# ML estimates for known or invented materials

According to ML-r²SCAN, MgGe₂B₂O₈ in Pnma, no. 62 (remark: without LO-TO splitting) has a highest-frequency Γ mode without LO–TO splitting of 1182 cm-1.

At the ML-r²SCAN level, Ga4Ge3O12 in R-3 (remark: without LO-TO splitting) shows a highest-frequency Γ mode without LO–TO splitting of 808 cm-1.

At the ML-r²SCAN level, ScAlB₂P₂O₁₁ in P1, no. 1 (remark: without LO-TO splitting) shows a highest-frequency Γ mode without LO–TO splitting of 1281 cm-1.

According to ML-r²SCAN, Li₂GaAlS₄ in I4̄, no. 82 (remark: without LO-TO splitting) has a highest-frequency Γ mode without LO–TO splitting of 444 cm-1.

At the ML-r²SCAN level, Ba2InSbO6 in Fm-3m (remark: without LO-TO splitting) shows a highest-frequency Γ mode without LO–TO splitting of 758 cm-1.

According to ML-HSE, K₂Ge₂TaNbO₁₀ in Pna2₁, no. 33 (remark: without LO-TO splitting) has a highest-frequency Γ mode without LO–TO splitting of 1006 cm-1.

At the ML-r²SCAN level, SrNa2RuF8 in P2/m (remark: without LO-TO splitting) shows a highest-frequency Γ mode without LO–TO splitting of 603 cm-1.

According to ML-r2SCAN+U, BePdSi₂O₆ in C2/c, no. 15 (remark: without LO-TO splitting) has a highest-frequency Γ mode without LO–TO splitting of 1122 cm-1.

At the ML-r2SCAN+U level, RbAlVF₆ in Imma, no. 74 (remark: without LO-TO splitting) shows a highest-frequency Γ mode without LO–TO splitting of 671 cm-1.

At the ML-r2SCAN+U level, KTl₂Cr₂F₉ in C2/m, no. 12 (remark: without LO-TO splitting) shows a highest-frequency Γ mode without LO–TO splitting of 584 cm-1.

According to ML-r2SCAN+rVV10, Cs₂SnS₃ in C2/m, no. 12 (remark: without LO-TO splitting) has a highest-frequency Γ mode without LO–TO splitting of 386 cm-1.

According to ML-r2SCAN+rVV10, Sn₂NAs in I4̄2d, no. 122 (remark: without LO-TO splitting) has a highest-frequency Γ mode without LO–TO splitting of 495 cm-1.